In place of calculations or measurements, all entries below give a machine-learned model's estimate of what the named method would yield. Some random noise has been added.

Property: work of separation (relaxed, with the impurity staying on whichever surface gives the lower energy); system: an interface holding 9.6 atoms of O per square nanometre between Cr (110) and YSi (111) (remark: this method has passed no lab check, and failed one on pairs that react); ML-r²SCAN+rVV10 value: 2.2 J/m^2.
This section concerns the TiN (001)/corundum-type Al₂O₃ (0001) junction incorporating O at 9.2 atoms per nm² (remark: not checked against measurements), whose relaxed interfacial work of separation in ML-DFT-r2SCAN is about 1.0 J/m^2.
According to ML-r²SCAN+rVV10, the relaxed separation energy per unit area for K (110) on TiAl-terminated Ti₃AlC (001) with a sheet density of 2.2e14 C atoms per cm² where the two meet (remark: this method has passed no lab check, and failed one on pairs that react) equals 0.8 J/m^2.
Entry for the Ru (0001)/C54-type TiSi₂ (010) boundary decorated with 12.3 atoms of C per square nanometre (remark: not checked against measurements): ML-DFT-r2SCAN relaxed separation work = 2.75 J/m^2.
The ML-DFT-r2SCAN number for the separation energy per unit area (after relaxation, impurity kept on the side that minimizes the energy) of the Re (0001)/AlN (112̄0) junction incorporating F impurities at 5.0e14 cm⁻² (remark: not checked against measurements) is 1.8 J/m^2.
The ML-DFT-r2SCAN functional places the interfacial work of separation for Y₂O₃ (110) covered first with 1.1e15 Si atoms per square centimetre and then with V (110) (remark: not checked against measurements) at 1.2 J/m^2.
ML-DFT-r2SCAN separation energy per unit area (after relaxation, impurity kept on the side that minimizes the energy) for an overlayer of Ag (001) on Si-terminated V₃Si (111) with Cr at 6.2 atoms per nm² at the buried interface (remark: not checked against measurements): 2.4 J/m^2.
Entry for the interface between TiN (001) and ε-TaN-type TaN (112̄0) containing 6.4e14 C atoms per square centimetre (remark: this method has passed no lab check, and failed one on pairs that react): ML-r²SCAN+rVV10 relaxed work of separation (cost per unit area of detaching the film, with the impurity on the more favourable face) = about 1.9 J/m^2.
Entry for Rh (001) on 4H-type SiC (101̄0) with 7.5e14 H atoms per square centimetre between them (remark: this method failed its lab check): ML-r²SCAN+rVV10 work of separation (relaxed, with the impurity staying on whichever surface gives the lower energy) = 2.1 J/m^2.
Checked the ML-DFT-r2SCAN relaxed interfacial work of separation for the Re (0001)/MoSi₂ (001) junction incorporating Zr at 0.45 monolayer coverage (remark: not checked against measurements) and got 3.2 J/m^2.
For ZnAl₂O₄ (001) covered first with 9.2 atoms of S per square nanometre and then with Ir (111) (remark: not checked against measurements), the separation energy per unit area (after relaxation, impurity kept on the side that minimizes the energy) expected from ML-DFT-r2SCAN is 0.0 J/m^2.
The relaxed film-substrate work of separation that ML-DFT-r2SCAN assigns to Pd (001) in contact with NbN (001) across an interface containing 2.1e14 atoms/cm² of N (remark: not checked against measurements) is 2.20 J/m^2.
For the Cu (001)/α-cristobalite-type SiO₂ (101) interface with C at a dose of 1.1e15 cm^-2 (remark: not checked against measurements), the relaxed work of separation expected from ML-DFT-r2SCAN is 0.26 J/m^2.
System: Cr (110) bonded to Ni₂Si (100) with an amount of O equivalent to 2/3 ML in between (remark: not checked against measurements); functional: ML-DFT-r2SCAN; relaxed work of separation: about 0.8 J/m^2.
Using ML-r²SCAN+rVV10, we find that the relaxed work of adhesion for AgMg (110) on GaN (101̄0) with C at 0.42 monolayer coverage between them (remark: this method failed its lab check) is 1.2 J/m^2.
